Predictions of a model fitted to DFT for possibly hypothetical materials

Within ML-PBEsol + SOC, ordered Ta0.5Nb0.5W7 in I4/m, no. 87 is found to have an electron-phonon resistivity at 300 K of 5.7 micro-ohm cm.
Within ML-r2SCAN meta-GGA, CuAg2Cd in Fm-3m, no. 225 is found to have an electron-phonon resistivity at 300 K of 3.90 micro-ohm cm.
Within ML-r2SCAN meta-GGA, Ca2RuSi3 in Fmmm, no. 69 is found to have an electron-phonon resistivity at 300 K of 49 micro-ohm cm.
Within ML-DFT (PBEsol), La4NiGe2 in P2_1/m, no. 11 is found to have an electron-phonon resistivity at 300 K of 250 micro-ohm cm.
Within ML-r2SCAN meta-GGA, BaTi28Al7N16 in Cmcm is found to have an electron-phonon resistivity at 300 K of 70 micro-ohm cm.
Within ML-r2SCAN meta-GGA, YMgFe2 in P4mm is found to have an electron-phonon resistivity at 300 K of 36.3 micro-ohm cm.
Within ML-DFT (PBEsol), TaRhPt3 in C2/c, no. 15 is found to have an electron-phonon resistivity at 300 K of 42.1 micro-ohm cm.
Within ML-r2SCAN meta-GGA, GaCuIn2 in I4/mmm, no. 139 is found to have an electron-phonon resistivity at 300 K of 10.0 micro-ohm cm.
Within ML-DFT (PBEsol), Hf5Si2Se3 in P4/mbm, no. 127 is found to have an electron-phonon resistivity at 300 K of 28.6 micro-ohm cm.
Within ML-r2SCAN meta-GGA, ZrScNi2Si2 in P-3m1, no. 164 is found to have an electron-phonon resistivity at 300 K of 24.1 micro-ohm cm.
Within ML-r2SCAN meta-GGA, HfSi (hafnium monosilicide) in Cmcm, no. 63 is found to have an electron-phonon resistivity at 300 K of 15.7 micro-ohm cm.
SmRu2Si2 in R3m was studied in ML-r2SCAN meta-GGA, where its electron-phonon resistivity at 300 K equals 18.5 micro-ohm cm.
Within ML-PBEsol + SOC, Y3Pd2 in P4/mbm, no. 127 is found to have an electron-phonon resistivity at 300 K of 145 micro-ohm cm.
Within ML-r2SCAN meta-GGA, NiSe2 in P-3m1 is found to have an electron-phonon resistivity at 300 K of 28.8 micro-ohm cm.
Ti3Si in P63/mmc was studied in ML-r2SCAN meta-GGA, where its electron-phonon resistivity at 300 K equals 61 micro-ohm cm.
Within ML-r2SCAN meta-GGA, Ti2W10Re3Mn in R-3m, no. 166 is found to have an electron-phonon resistivity at 300 K of 19.8 micro-ohm cm.
Within ML-r2SCAN meta-GGA, AlPtSi2 in P21/m is found to have an electron-phonon resistivity at 300 K of 25.1 micro-ohm cm.
SrPtSb in P-6m2, no. 187 was studied in ML-r2SCAN meta-GGA, where its electron-phonon resistivity at 300 K equals 27.2 micro-ohm cm.
LaCo2 in P63/mmc was studied in ML-DFT (PBEsol), where its electron-phonon resistivity at 300 K equals 83 micro-ohm cm.
Within ML-r2SCAN meta-GGA, Cd4Ti8N7 in P-3m1, no. 164 is found to have an electron-phonon resistivity at 300 K of 36.0 micro-ohm cm.
Within ML-r2SCAN meta-GGA, LaMgAl5Cu3Ag in F-43m, no. 216 is found to have an electron-phonon resistivity at 300 K of 16.9 micro-ohm cm.
Within ML-PBEsol + SOC, InCuGa2 in P4/nmm is found to have an electron-phonon resistivity at 300 K of 11.5 micro-ohm cm.
Within ML-r2SCAN meta-GGA, ordered CaSn0.5Ge1.5 in Imm2, no. 44 is found to have an electron-phonon resistivity at 300 K of 52 micro-ohm cm.
TaPd5 in P-62m, no. 189 was studied in ML-DFT (PBEsol), where its electron-phonon resistivity at 300 K equals 20.2 micro-ohm cm.